Estimates, from a fitted model

Columns: ML-estimated band gap [electron volts]; ML-estimated characteristic Debye temperature [kelvin]; ML-estimated shear modulus [GPa]; ML-estimated highest optical phonon frequency [cm⁻¹]; ML-estimated bulk modulus K [GPa]
LiMnAs<sub>1.98</sub>P<sub>0.02</sub>O<sub>7</sub>: 2.68 430 39 988 68
Lu4SbTeC2Cl5: 1.81 180 19 864 36.5
Rb<sub>2</sub>CdSe<sub>1.5</sub>Si<sub>0.5</sub>O<sub>6</sub>: 4.73 280 23 876 45.3
cubic Ag<sub>3</sub>SBr<sub>0.7</sub>I<sub>0.3</sub> (space group Pm-3m): 1.02 140 11 284 44.8
AsSBr: 2.40 160 9 372 14.5
Cs<sub>2</sub>CdGeSe<sub>4</sub>: 2.48 140 9 288 17.8
Ce<sub>5</sub>Sb<sub>2</sub>Se<sub>9</sub>F<sub>3</sub>: 1.13 220 28 273 59
CsPb0.73Sn0.27I3: 1.44 110 7.2 116 13.4
K4GeSb4S12 (space group C2/c): 1.96 190 10 407 18.2
sodium zirconium sulfide (NaZrS<sub>3</sub>): 2.00 270 20 383 41.0
orthorhombic europium gadolinium oxide (EuGdO<sub>3</sub>) (space group Pnma): 3.53 370 65 575 141
sodium strontium copper selenide (Na<sub>12</sub>Sr<sub>3</sub>Cu<sub>2</sub>Se<sub>11</sub>): 2.51 250 18 224 32.5
O<sub>5</sub>N<sub>6</sub>: 3.55 180 4.3 2031 6.7
potassium cesium rhenium hydride (K<sub>1.6</sub>Cs<sub>0.4</sub>ReH<sub>9</sub>): 5.42 230 8 1985 16.0
Sr3P0.6N1.4: 1.09 300 30 440 55
Na<sub>4</sub>Ca<sub>2</sub>CoGeO<sub>7</sub>: 2.70 440 37 716 77
Zr<sub>2</sub>Ge<sub>4</sub>N<sub>6</sub>C: 2.20 440 65 1061 103
rubidium lithium chloride (Rb<sub>0.2</sub>Li<sub>0.8</sub>Cl): 8.50 290 14 281 24.2
Cu<sub>1.73</sub>Ag<sub>0.27</sub>ZnSnS<sub>4</sub>: 1.49 300 28 359 69
rubidium hafnium telluride (Rb<sub>4</sub>Hf<sub>3</sub>Te<sub>14</sub>): 0.94 160 13 199 24.2
CdBiO<sub>2</sub>F: 3.09 240 28 571 72
copper silver potassium sulfide (CuAg<sub>0.25</sub>K<sub>0.75</sub>S): 1.67 240 17 333 37.9
InCuTeS: 1.17 220 22 300 55
K2SrGeO4: 4.78 340 26 758 55
Cu<sub>2</sub>ZnSnS<sub>0.61</sub>Se<sub>3.39</sub>: 1.10 250 25 310 63
K<sub>3</sub>Ga<sub>3</sub>Si<sub>9</sub>Se<sub>4</sub>S<sub>20</sub>: 3.43 250 14 613 24.8
Cs<sub>2</sub>Mg<sub>3</sub>Ge<sub>2</sub>S<sub>8</sub>: 3.55 230 14 466 25.0
Ba<sub>3</sub>Ge<sub>6</sub>O<sub>9</sub>N<sub>4</sub>: 4.22 370 42 914 73
cesium gallium oxide (CsGa<sub>5</sub>O<sub>8</sub>): 4.47 410 49 841 101
Pr(InO<sub>2</sub>)<sub>3</sub>: 3.11 400 62 634 166
NiC<sub>2</sub>(ON)<sub>2</sub>: 3.43 380 27 2447 37.9
cesium praseodymium selenide (CsPrSe<sub>2</sub>): 2.92 200 21 167 35.6